# ML estimates for materials that may not exist (not first-principles results)

ML-r²SCAN run on Ba2NdSbO6 (Cmc2_1, No. 36) finished: IR intensity of the most intense mode = 1037 km/mol
ML-r2SCAN + spin-orbit coupling run on Cs4IBr3 (Cmmm, No. 65) finished: valence-band spin-splitting coefficient α = 0.000 eV Å